NiHfSe2 (Cmce)
functional: ML-r2SCAN+rVV10
cohesive energy including spin-orbit coupling: 5.2 eV/atom

Ca2BaBr6 (C2/m)
functional: ML-r2SCAN+rVV10
cohesive energy including spin-orbit coupling: 3.9 eV/atom